Output of a DFT surrogate for materials that may not exist:

Task: estimate the ML-r²SCAN result for Sr4Ga10Ag3Sn6Pt in P-4m2.
Answer: DOS at the Fermi level 0.32 per eV per atom

Task: estimate the ML-r²SCAN result for WSc₂Ni₄Ge₄ in P4/mmm, No. 123.
Answer: DOS at the Fermi level 0.55 per eV per atom